Please note that all values here are machine-learned estimates of the indicated method's results, not actual calculations or measurements. Some random noise has been added.

The binding energy (positive if they attract) (between neutral defects) obtained with estimated hybrid DFT (HSE06) for a P–Ru defect pair (P_Al–Ru_i) in θ-Al2O3 is about 2.2 eV.
Estimated hybrid DFT (HSE06) binding energy Eb (neutral defects, energy cost of separating the pair) for Ga on Cd's site next to N on Te's site in zinc-blende CdTe (F-43m): 1.8 eV.
Property: binding energy (positive if they attract) (between neutral defects); system: O on Se's site next to P on Se's site in 2H-WSe2 (P63/mmc); estimated hybrid DFT (HSE06) value: about 0.07 eV.
System: a B monovacancy adjacent to W at the B position in h-BN (P6_3/mmc, #194); functional: estimated hybrid DFT (HSE06); pairing energy (> 0 is attractive) for neutral pair from neutral constituents: 4.8 eV.
Using estimated hybrid DFT (HSE06), we find that the binding energy (positive if they attract) (between neutral defects) for a carbon interstitial neighboring a silver interstitial (C$_{\mathrm{i}}$–Ag$_{\mathrm{i}}$) in tetragonal tin(II) oxide is about 0.3 eV.
With estimated hybrid DFT (HSE06), the pair binding energy for neutral pair from neutral constituents (> 0 is attractive) for F on P's site next to interstitial H in zinc-blende InP (F-43m) is 2.01 eV.
System: interstitial O next to interstitial vanadium in Si2N2O (Cmc21); functional: estimated hybrid DFT (HSE06); binding energy (positive if they attract) (between neutral defects): 5.33 eV.
For reference, the estimated hybrid DFT (HSE06) association energy (energy released on pairing, with all species neutral) for a complex of the Pd_Mo substitutional defect and an added Ta atom on top of the layer at nearest-neighbour separation in ML MoSe₂ is about 4.1 eV.
The binding energy (positive if they attract) (between neutral defects) for interstitial Pt next to interstitial Zn in MgO (Fm-3m), according to estimated hybrid DFT (HSE06), is 3.0 eV.
The value we adopt for the estimated hybrid DFT (HSE06) binding energy (positive if they attract) (between neutral defects) of the S_i–Mn_i center in rhombohedral perovskite lanthanum aluminate is 3.27 eV.
The estimated hybrid DFT (HSE06) value of the binding energy (positive means attraction) for neutral pair from neutral constituents for the complex formed by tellurium-site chlorine and zinc-site niobium in zinc-blende ZnTe is 0.71 eV.
The short answer is that the estimated hybrid DFT (HSE06) binding energy (positive if they attract) (between neutral defects) for arsenic incorporated on the fluorine sublattice neighboring hydrogen incorporated on the fluorine sublattice (AsF–HF) in fluorite CaF$_{2}$ is 1.69 eV.
In the estimated hybrid DFT (HSE06) description of the O_P–Hf_i complex in zinc-blende GaP (F-43m, #216), the pairing energy for neutral pair from neutral constituents (positive means attraction) is 1.7 eV.
Property: pair binding energy for neutral pair from neutral constituents (positive if bound); system: the Br–C complex (Br_{N}–C_{Ga}) in alpha-gallium nitride; estimated hybrid DFT (HSE06) value: 2.13 eV.
[estimated hybrid DFT (HSE06)] The binding energy E$_b$ (neutral defects, isolated defects minus complex) for a H-on-S substitution next to Cu at an interstitial site in 2H-molybdenum(IV) sulfide is 0.8 eV.
In the case of the carbon–gold complex (C_O–Au_i) in cuprite Cu2O, the binding energy (positive if they attract) (between neutral defects) from estimated hybrid DFT (HSE06) is about 1.3 eV.
